# Properties predicted by machine learning for possibly hypothetical materials

Task: estimate the ML-DFT-r2SCAN result for orthorhombic CdLi2GeTe4 (P21212, orthorhombic) (temperature: 300).
Answer: mean lattice thermal conductivity with one isotope of each element at 300 K by the Boltzmann equation in r2SCAN 2.1 W/(m K)

Task: estimate the ML-DFT-r2SCAN result for rhombohedral InSrF3 (R3m, rhombohedral) (at 300 K).
Answer: isotopically pure lattice thermal conductivity 1.8 W/(m K)

Task: estimate the ML-r2SCAN+rVV10 result for monoclinic InKSe2 (P21/c, monoclinic) (temperature: 300).
Answer: mean lattice thermal conductivity with one isotope of each element at 300 K by the Boltzmann equation in r2SCAN 0.7 W/(m K)

Task: estimate the ML-DFT-r2SCAN result for monoclinic MnBaSr2O2Se2 (P21, monoclinic) (at 300 K).
Answer: isotopically pure lattice thermal conductivity 1.6 W/(m K)

Q: What does ML-DFT-r2SCAN give for monoclinic Nb2Ba2O7 (C2/m, monoclinic) (at 300 K)?
A: The isotopically pure lattice thermal conductivity is 2.2 W/(m K).

Task: estimate the ML-DFT-r2SCAN result for orthorhombic Ag4HfGe3S10 (Pnna, orthorhombic).
Answer: mean lattice thermal conductivity with one isotope of each element at 300 K by the Boltzmann equation in r2SCAN 0.4 W/(m K)

Task: estimate the ML-r2SCAN+rVV10 result for monoclinic ZnCu4S3 (C2, monoclinic) (at 300 K).
Answer: isotopically pure lattice thermal conductivity 1.4 W/(m K)

Q: What does ML-r2SCAN+rVV10 give for Li3Y2Al3Ag2S10 (P21) (at 300 K)?
A: The isotopically pure lattice thermal conductivity is 0.9 W/(m K).

Q: What does ML-DFT-r2SCAN give for weberite-type TaY3O7 (C2221, orthorhombic)?
A: The mean lattice thermal conductivity with one isotope of each element at 300 K by the Boltzmann equation in r2SCAN is 2.6 W/(m K).

Q: What does ML-r2SCAN+rVV10 give for rhombohedral Hg2Ge2Se6 (R-3, rhombohedral) (at 300 K)?
A: The isotopically pure lattice thermal conductivity is 1.0 W/(m K).

Q: What does ML-DFT-r2SCAN give for tetragonal ScKr2F7 (P4mm, tetragonal) (at 300 K)?
A: The isotopically pure lattice thermal conductivity is 1.2 W/(m K).

Q: What does ML-DFT-r2SCAN give for hexagonal Nb4SrO11 (P6322, hexagonal) (at 300 K)?
A: The isotopically pure lattice thermal conductivity is 1.8 W/(m K).

Q: What does ML-r2SCAN+rVV10 give for monoclinic SnAgMg3P3Se5 (P21, monoclinic) (at 300 K)?
A: The isotopically pure lattice thermal conductivity is 1.3 W/(m K).

Q: What does ML-DFT-r2SCAN give for monoclinic lithium magnesium orthosilicate (Pc, monoclinic) (at 300 K)?
A: The isotopically pure lattice thermal conductivity is 16 W/(m K).

Task: estimate the ML-r2SCAN+rVV10 result for Er3H6BrCl2O6 (C222) (at 300 K).
Answer: isotopically pure lattice thermal conductivity 3 W/(m K)

Q: What does ML-DFT-r2SCAN give for orthorhombic ordered Hg0.5Cd0.5Te (Pna21, orthorhombic)?
A: The mean lattice thermal conductivity with one isotope of each element at 300 K by the Boltzmann equation in r2SCAN is 0.6 W/(m K).

Q: What does ML-r2SCAN+rVV10 give for monoclinic SnCa2S4 (Cm, monoclinic) (temperature: 300)?
A: The mean lattice thermal conductivity with one isotope of each element at 300 K by the Boltzmann equation in r2SCAN is 2.6 W/(m K).

Q: What does ML-r2SCAN+U give for monoclinic PuB4O8 (C2/c, monoclinic) (at 300 K)?
A: The isotopically pure lattice thermal conductivity is 12 W/(m K).

Q: What does ML-r2SCAN+rVV10 give for Sr4SnN4 (P-1) (at 300 K)?
A: The isotopically pure lattice thermal conductivity is 2.9 W/(m K).

Task: estimate the ML-r2SCAN+rVV10 result for orthorhombic Hg4ZnMg3S8 (Pccm, orthorhombic) (at 300 K).
Answer: isotopically pure lattice thermal conductivity 1.0 W/(m K)

Q: What does ML-DFT-r2SCAN give for monoclinic RuMoNdBa2O9 (C2, monoclinic) (at 300 K)?
A: The isotopically pure lattice thermal conductivity is 1.9 W/(m K).

Task: estimate the ML-r2SCAN+U result for ZnIn2Co3F15 (P-1) (at 300 K).
Answer: isotopically pure lattice thermal conductivity 2.8 W/(m K)

Q: What does ML-DFT-r2SCAN give for monoclinic Pb2HfLu4O12 (C2/m, monoclinic) (temperature: 300)?
A: The mean lattice thermal conductivity with one isotope of each element at 300 K by the Boltzmann equation in r2SCAN is 7 W/(m K).

Q: What does ML-r2SCAN+rVV10 give for monoclinic GaZnLiSe3 (Cc, monoclinic) (temperature: 300)?
A: The mean lattice thermal conductivity with one isotope of each element at 300 K by the Boltzmann equation in r2SCAN is 9 W/(m K).

Q: What does ML-DFT-r2SCAN give for orthorhombic Al2BaC2 (Amm2, orthorhombic) (temperature: 300)?
A: The mean lattice thermal conductivity with one isotope of each element at 300 K by the Boltzmann equation in r2SCAN is 13 W/(m K).

Task: estimate the ML-r2SCAN+rVV10 result for orthorhombic InCsS2 (Amm2, orthorhombic).
Answer: mean lattice thermal conductivity with one isotope of each element at 300 K by the Boltzmann equation in r2SCAN 1.1 W/(m K)

Q: What does ML-DFT-r2SCAN give for NaMnBO3 (C2/m) (at 300 K)?
A: The isotopically pure lattice thermal conductivity is 2.8 W/(m K).

Task: estimate the ML-DFT-r2SCAN result for orthorhombic NbLuO3 (Pbca, orthorhombic).
Answer: mean lattice thermal conductivity with one isotope of each element at 300 K by the Boltzmann equation in r2SCAN 10 W/(m K)

Q: What does ML-DFT-r2SCAN give for monoclinic AcLaN2 (Pc, monoclinic) (at 300 K)?
A: The isotopically pure lattice thermal conductivity is 6 W/(m K).

Q: What does ML-DFT-r2SCAN give for tetragonal SnMg2S4 (I-4, tetragonal)?
A: The mean lattice thermal conductivity with one isotope of each element at 300 K by the Boltzmann equation in r2SCAN is 7 W/(m K).

Q: What does ML-DFT-r2SCAN give for rhombohedral V2TaNaCs2O9 (R-3c, rhombohedral) (at 300 K)?
A: The isotopically pure lattice thermal conductivity is 1.0 W/(m K).